Compound; Space group; Theory; Remark; Result
(0 0 1)-oriented tetragonal Ag1 As2 In3 Te2 surface; P-4m2; ML-DFT-r2SCAN; -; E_surf 0.2 J/m^2
Pd3Hf on top of a-HfO2; -; ML-DFT-r2SCAN; a learned potential made the glass; W_sep (unrelaxed) 1.9 J/m^2
rhombohedral O8 Sc4 Zn1; R-3m; ML-r2SCAN+U; without LO-TO splitting; highest-frequency Γ mode without LO–TO splitting 671 1/cm
K (110) deposited on YAlO3 (010); -; ML-r2SCAN+rVV10 with HSE06 band edges; -; n-SBH 3.0 eV
TiSb2/GaN (000-1); -; ML-r2SCAN with HSE06 band edges; this method failed a lab check; n-SBH 0.5 eV
Zn0.125Cd0.1875Mg0.6875Se/InxGa1−xP (x = 0.875) heterojunction on GaAs(001); -; ML-HSE06+SOC; this method failed a lab check; conduction band offset E_c(In0.875Ga0.125P) − E_c(Zn0.125Cd0.1875Mg0.6875Se) -0.3 eV
Mo2N on Ge(001); -; ML-r2SCAN with HSE06 band edges; this method failed a lab check; n-SBH 0.6 eV
In0.6875Ga0.3125As0.4375P0.5625/In0.9375Al0.0625As0.75P0.25 on InP0.5625Sb0.4375(001); -; ML-HSE06+SOC; this method failed a lab check; valence band offset E_v(In0.6875Ga0.3125As0.4375P0.5625) − E_v(In0.9375Al0.0625As0.75P0.25) 0.1 eV